At the ML-r²SCAN level, Rb3MnCrO8 (R3m) shows a maximum thickness-mode electromechanical coupling coefficient k_t² of 0.2 %.
According to ML-r²SCAN and PBEsol+U, tetragonal Zn2Fe2OTe3 (P-4m2, No. 115) has a maximum thickness-mode electromechanical coupling coefficient k_t² of 0.3 %.
According to ML-r²SCAN+rVV10 and r²SCAN, Cd4TeSeS2 (I-4) has a maximum thickness-mode electromechanical coupling coefficient k_t² of 1.0 %.
According to ML-r²SCAN, triclinic KH3As4O12 (P1, No. 1) has a maximum thickness-mode electromechanical coupling coefficient k_t² of 2.7 %.
According to ML-r²SCAN, orthorhombic Sr2BAlS5 (P222, No. 16) has a maximum thickness-mode electromechanical coupling coefficient k_t² of 0.2 %.
At the ML-r²SCAN level, monoclinic AgLaP2O7 (P21, No. 4) shows a maximum thickness-mode electromechanical coupling coefficient k_t² of 0.4 %.
At the ML-r²SCAN level, tetragonal ZnIn2GeN4 (I-42m, No. 121) shows a maximum thickness-mode electromechanical coupling coefficient k_t² of 1.4 %.
According to ML-r²SCAN, monoclinic SrAg2SnSe2Te2 (C2, No. 5) has a maximum thickness-mode electromechanical coupling coefficient k_t² of 4.7 %.